These calculated values have been blurred a little, so none is exact.

Applied to the (N_O–N_O) defect complex in rhombohedral lanthanum aluminium oxide, approximate HSE gives the (2+/+) defect level above the top of the valence band as about 2.20 eV.
For the indium dopant replacing silicon at site 1 of atomic plane 4 (coordinated by 4 Si) at the interface between silicon and amorphous Pt₀.₅₀Si₀.₅₀, sample 3, approximate r²SCAN (VASP, relaxed, spin orbit: False) gives the shift in the Schottky barrier for electrons as about 0.2 eV.
For the (2+/+) defect level above the top of the valence band for the (Kᵢ–C_Si) defect complex in low quartz (silicon(IV) oxide), the approximate r²SCAN value is about -0.61 eV.
The value we adopt for the approximate r²SCAN impurity segregation energy (interface minus bulk Si₀.₇₅Ge₀.₂₅) of substitutional S on Ge or Si sites at the Si/Si₀.₇₅Ge₀.₂₅(001) heterointerface (1.66×10¹⁴ cm⁻²) (remark: the alloy is an ordered stand-in) is 0.04 eV.
The table lists the approximate r²SCAN+rVV10 with HSE06 band edges hole barrier from In₂O₃ into RbCaF₃ for the cubic In₂O₃(100)/cubic RbCaF₃(100) interface as 1.86 eV.
The value we adopt for the approximate HSE segregation energy from bulk Si of substitutional Zn on the Si site at the GaP/Si(001) interface (1.69×10¹⁴ cm⁻²) is about -1.0 eV.
If you need the electron barrier from SrF₂ into HfZrO₄ for the triclinic HfZrO₄(101) [baddeleyite (-101)]/cubic SrF₂(110) interface, approximate r²SCAN+rVV10 with HSE06 band edges gives -0.36 eV.
Method: approximate HSE; property: impurity segregation energy (interface minus bulk Si₀.₅Ge₀.₅); structure: a substitutional Ga impurity (Ge or Si site) at the Si₀.₅Ge₀.₅-on-Si(001) interface (1.69×10¹⁴ cm⁻²) (remark: the alloy is an ordered stand-in); value: 0.09 eV.
We report the approximate HSE binding energy of the complex for neutral defects (positive if bound) for the (V_Ga–B_Ga) defect complex in gallium monoarsenide (remark: B_Ga–v_Ga can rearrange into a lower defect; v_Ga can rearrange into a lower defect) as 0.1 eV.
